Surrogate-model predictions

With estimated DFT-HSE06, we obtain for the (Na_{Hf}–F_{O}) defect complex in ferroelectric orthorhombic HfO₂ (remark: shallow levels aren't counted) a (+/2+) charge transition level above the VBM of 0.46 eV.

With ML-predicted DFT-HSE06, we obtain for the (Cᵢ–Zr_{Si}) defect complex in diamond cubic Si a pair binding energy for neutral pair from neutral constituents (> 0 is attractive) of 0.74 eV.